Ga1 La1 Mg2 O5 (space group Pmc2$_1$), at 300 K by ML-r2SCAN → isotope-pure lattice thermal conductivity (LTC) 3.8 W/(m K)
Ba3 Bi3 Sc1 (space group Cmce), Co$_{\mathrm{Sc}}$ by an ML model of the study of a defect (r2SCAN+rVV10, against HSE06's band edges) (remark: further charges may be stable) → formation energy of the defect with the Fermi level at mid-gap, under growth conditions that favour it 1.70 eV
C1 Pb2 Y4 (space group I4/mmm) by ML-r2SCAN → rigidity modulus 44.9 GPa
NbSbO4 (space group Pna21), C on Sb's site, in the growth that favours it most by ML-r2SCAN with HSE06 band edges (remark: further charges may be stable) → E$_{form}$ (E$_F$ at midgap) 2.51 eV
amorphous Si71P26Y3 oxide by ML-r2SCAN with HSE06's shift (remark: a learned potential made the glass; this method failed a lab check) → estimated optical gap E$_{opt}$ from Tauc extrapolation 7.37 eV
amorphous Ge$_{17}$As$_{22}$Sb$_{49}$Se$_{12}$ by an ML model of a learned potential → mass density ρ$_m$ 5.52 g/cm3
C4 Co1 Ge2 La5 (space group P4/mmm) by ML-r2SCAN → ω$_p$ 2.23 eV
Cd2 Li2 S3 (space group R$\bar{3}$m) by ML-r2SCAN+rVV10 → hole effective mass 0.91 m0